| formula | symmetry | theory | result |
|---|---|---|---|
| CaLa2GeO6 | R-3 | ML-r2SCANh | static dielectric constant ε_0 28 |
| Ga₃PtZr₂ | P6₃/mmc, hexagonal | ML-DFT (r2SCAN) | estimated band gap 0.0 eV |
| SrBe3(CO3)4 | R32 | ML-DFT (r2SCAN) | compression modulus 98 GPa |
| C₄H₆N₄O | P2₁/c, monoclinic | ML-r2SCAN+U | estimated band gap 4.1 eV |
| FrMn₂O₁₈P₆ | C2/m, monoclinic | ML-r2SCAN, quasi-harmonic to first order | r2SCAN-calculated average linear thermal expansivity at T = 300 K 10 10⁻⁶/K |
| FeO₆Ta₂ | C2/c, monoclinic | ML-DFT (r2SCAN) | lattice contribution to the thermal conductivity at 300 K (directional average, single isotope per element, r2SCAN + BTE) 5 W/m-K |
| Fe₂O₉SeSr₃ | P31m, trigonal | ML-hybrid DFT (HSE06) | estimated band gap 2.9 eV |
| Mg2CoSi2S7 | P-421m | ML-r2SCAN+U | shear elastic modulus 18 GPa |